Approximate values from a learned model for known or invented materials

Task: estimate the ML-r2SCAN+rVV10 shifted to the HSE06 gap result for HClO3 (space group P212121).
Answer: direct absorption coefficient at 589 nm 0.0 per μm

Task: estimate the ML-r2SCAN result for LaAuGa3 (space group I4mm).
Answer: free-carrier plasma energy without interband screening 4.53 eV

Q: What does ML-r2SCAN give for Ag2Mo2Sm (space group I4/mmm, No. 139)?
A: The small-sphere absorption in water over the 700–1350 nm range is 4.33 μm²/μm³.

Q: What does ML-r2SCAN with spin–orbit coupling give for C4H10BIAs2O (space group P-1, No. 2)?
A: The band gap E_g including spin-orbit coupling (r2SCAN) is 3.01 eV.

Task: estimate the ML-r2SCAN result for Bi3Zr2La (space group Immm, No. 71).
Answer: smallest principal value of unscreened ħω_p 2.39 eV

Task: estimate the ML-r2SCAN shifted to the HSE06 gap result for ZrAsO4F (space group C2/m, No. 12).
Answer: photon energy hν at the 1 per micron onset of direct absorption 6.59 eV

Q: What does ML-r2SCAN give for Sr2PoTe (space group P4/nmm, No. 129)?
A: The highest phonon frequency ω_max is 156 cm^-1.

Q: What does ML-r2SCAN give for Sc3Ca (space group P63/mmc, No. 194)?
A: The 12 component of the elastic stiffness tensor in Voigt notation is 24 GPa.

Task: estimate the ML-r2SCAN result for AuRhNiHf (space group Pmmm, No. 47).
Answer: 13 component of the elastic stiffness tensor in Voigt notation 160 GPa

Q: What does ML-r2SCAN give for Mo5Ag6Cu2Cr3P4 (space group Pm, No. 6)?
A: The imaginary part of the relative permittivity at 633 nm is 23.8.

Q: What does ML-r2SCAN give for GaTmBa2Se5 (space group Cmc21, No. 36) (at 300 K)?
A: The thermal diffusivity α (lattice only) is 1.36 mm²/s.

Task: estimate the ML-r2SCAN result for In5Pt2Sn4 (space group P2/m, No. 10).
Answer: g(E_F) 0.396 per eV per atom

Q: What does ML-r2SCAN give for CoTiB2 (space group Pnma, No. 62)?
A: The ε_2 at 1.25 eV excluding the intraband (Drude) term is 33.4.

Task: estimate the ML-r2SCAN result for PtPd4Ti (space group Pmma, No. 51).
Answer: density of states at the Fermi level 0.541 per eV per atom

Q: What does ML-r2SCAN+rVV10 give for CaHI (space group P4/nmm, No. 129)?
A: The cohesion energy is 3.31 eV per atom.

Task: estimate the ML-r2SCAN result for Hf6Ga2H8O11 (space group Pmma).
Answer: Debye temperature Θ_D based on the mean phonon frequency ⟨ω⟩ 1160 K